Compound  Symmetry  Theory  R at the reflectance dip [%]
ZnRhGe3  I4mm  ML-r²SCAN  53
Hf4V3CuS9  F-43m  ML-r²SCAN  27
BaYNiO4  I4mm  ML-r²SCAN+U  8
La6CoIr2Pd  R3  ML-r²SCAN  46
Ba2Pd  I4/mmm  ML-r²SCAN+rVV10  32
Ti6CuGa  P4/mmm  ML-r²SCAN  47
Ga2IrAlB  P4/mmm  ML-r²SCAN  45
Y2Zn  Cmcm  ML-r²SCAN  49